hexagonal AcCu2Au3 [#191] by ML-DFT-r2SCAN -> room-temperature resistivity 19.0 μΩ-cm
orthorhombic Ca2Co2Fe [#71] by ML-DFT-r2SCAN -> room-temperature resistivity 25.5 μΩ-cm
trigonal Ni2BeSi2 [#164] by ML-DFT-r2SCAN -> room-temperature resistivity 6.9 μΩ-cm
triclinic Zr3Rh4 [#1] by ML-DFT-r2SCAN -> room-temperature resistivity 112 μΩ-cm
TiVN [P3m1] by ML-PBEsol+SOC -> room-temperature resistivity 26.9 μΩ-cm
trigonal FeCo5Si2Ge3 [#156] by ML-DFT-PBEsol -> room-temperature resistivity 24.8 μΩ-cm
trigonal Sc3Ti4Ge2N10 [#164] by ML-DFT-PBEsol -> room-temperature resistivity 36.1 μΩ-cm
cubic BiCuSe [#198] by ML-DFT-r2SCAN -> room-temperature resistivity 68 μΩ-cm
cubic Li5Hg4PbSb3 [#215] by ML-PBEsol+SOC -> room-temperature resistivity 60 μΩ-cm
Hf9TaTi4N7 [P4/nmm] by ML-DFT-r2SCAN -> room-temperature resistivity 35.4 μΩ-cm
orthorhombic Ag2Au5Al [#55] by ML-DFT-PBEsol -> room-temperature resistivity 7.7 μΩ-cm
orthorhombic HoRuGe [#62] by ML-DFT-r2SCAN -> room-temperature resistivity 75 μΩ-cm
trigonal Al3Cu12Ir [#156] by ML-DFT-r2SCAN -> room-temperature resistivity 11.5 μΩ-cm
cubic Ti2Rh6H [#225] by ML-DFT-PBEsol -> room-temperature resistivity 11.0 μΩ-cm
tetragonal CoTe6P4Pd2Pt3 [#129] by ML-DFT-r2SCAN -> room-temperature resistivity 45.8 μΩ-cm
hexagonal Rh3W2Bi [#189] by ML-DFT-r2SCAN -> room-temperature resistivity 40.5 μΩ-cm
rhombohedral Zr2Nb2C3 [#166] by ML-DFT-r2SCAN -> room-temperature resistivity 20.3 μΩ-cm
monoclinic Mn4Nb2C5 [#12] by ML-DFT-r2SCAN -> room-temperature resistivity 73 μΩ-cm
cubic ScMn4Ge [#216] by ML-DFT-r2SCAN -> room-temperature resistivity 100 μΩ-cm
ZrCuLa [F-43m] by ML-DFT-r2SCAN -> room-temperature resistivity 95 μΩ-cm
orthorhombic YMg4Ag [#51] by ML-DFT-PBEsol -> room-temperature resistivity 23.9 μΩ-cm
trigonal Ti10Si7 [#162] by ML-DFT-r2SCAN -> room-temperature resistivity 69 μΩ-cm
hexagonal La9Y3Fe8Si28 [#187] by ML-DFT-PBEsol -> room-temperature resistivity 136 μΩ-cm
orthorhombic Sc3GeS [#62] by ML-DFT-r2SCAN -> room-temperature resistivity 111 μΩ-cm
trigonal Zr2Al4AsPd [#164] by ML-PBEsol+SOC -> room-temperature resistivity 27.5 μΩ-cm
rhombohedral Y9Al3CrPdSe2O3 [#160] by ML-DFT-PBEsol -> room-temperature resistivity 141 μΩ-cm
tetragonal In4Sc3Se [#121] by ML-PBEsol+SOC -> room-temperature resistivity 62 μΩ-cm
cubic BaAuGa [#198] by ML-DFT-r2SCAN -> room-temperature resistivity 59 μΩ-cm
TaVMo6 [P4/mmm] by ML-DFT-r2SCAN -> room-temperature resistivity 5.5 μΩ-cm
rhombohedral La8P4S3 [#166] by ML-DFT-PBEsol -> room-temperature resistivity 37.6 μΩ-cm
orthorhombic Au2VSb [#51] by ML-DFT-r2SCAN -> room-temperature resistivity 57 μΩ-cm
cubic TiTa3W4 [#229] by ML-DFT-r2SCAN -> room-temperature resistivity 10.5 μΩ-cm